{"formula": "monoclinic SrSnS2", "sg": "Cm", "xc": "ML-r2SCAN+rVV10 shifted to the HSE06 gap", "onset of direct absorption at 10 per μm [eV]": 1.75}
{"formula": "monoclinic CaMnZn3Se5", "sg": "C2", "xc": "ML-DFT-r2SCAN", "electron density of states mass [m_e]": 0.209}
{"formula": "triclinic AsSiSe4", "sg": "P-1", "xc": "ML-r2SCAN+rVV10", "estimated least direct gap [eV]": 1.76}
{"formula": "rhombohedral TiPdB", "sg": "R3m", "xc": "ML-DFT-r2SCAN", "permittivity at 633 nm (ε1)": 3.1}